Estimated by a model fitted to DFT

Pa-3 PdSb2(100) on Pm-3m Pd3Sn(100)
functional: estimated r2SCAN+rVV10
work of separation: 2.66 J/m2

hexagonal MgB2(10-11)/orthorhombic PtGe2(010) interface
functional: estimated r2SCAN+rVV10
work of separation: 1.91 J/m2

orthorhombic Zr2Se(100)/orthorhombic Cs2Se3(110) interface
functional: estimated r2SCAN+rVV10
remark: this method failed a lab check: work of separation
work of separation: 1.4 J/m2

monoclinic NbSe3(10-1)/tetragonal CuGaSe2(101) interface
functional: estimated r2SCAN+rVV10
remark: this method failed a lab check: work of separation
work of separation: 0.33 J/m2

Cu3Au-type VIr3(110)/NaCl-type KH(100) interface
functional: estimated r2SCAN+rVV10
remark: this method failed a lab check: work of separation
work of separation: 1.47 J/m2

Fd-3m HfMo2(100) on P2/c GdTaO4(001)
functional: estimated r2SCAN+rVV10
remark: this method failed a lab check: work of separation
work of separation: 2.5 J/m2

TiAl-ended antiperovskite-structured Ti3AlC(111)–Au(001) interface
functional: estimated r2SCAN+rVV10
remark: this method has passed no lab check, and failed one on pairs that react
work of separation: 3.92 J/m2

orthorhombic TiSi(001)/scheelite-type CaZnF4(112) interface
functional: estimated r2SCAN+rVV10
remark: this method failed a lab check: work of separation
work of separation: 1.39 J/m2

VSi-ended A15-structured V3Si(001)–Rh(111) interface
functional: estimated r2SCAN+rVV10
remark: this method has passed no lab check, and failed one on pairs that react
work of separation: 5.79 J/m2

Pm-3m TiIr3(110) on R-3m Sb(0001)
functional: estimated r2SCAN+rVV10
work of separation: 2.59 J/m2

face-centered cubic Pb(100)/orthorhombic CuSe2(101) interface
functional: estimated r2SCAN+rVV10
work of separation: 0.72 J/m2

trigonal PtSe2(0001)/orthorhombic Ca2Si(001) interface
functional: estimated r2SCAN+rVV10
remark: this method failed a lab check: work of separation
work of separation: 1.03 J/m2